# Output of a DFT surrogate for materials that may not exist (not first-principles results)

crystalline MoTiC2 on amorphous ZrO2 was studied in ML-r²SCAN (remark: a learned potential made the glass; this method failed a lab check), where its WF_eff equals 4.19 eV. Within ML-r2SCAN+rVV10, pyrite-type RuTe2 (100) covered by cubic CaSe (100) (remark: this method failed a lab check) is found to have a work of separation per unit area of 0.49 J/m².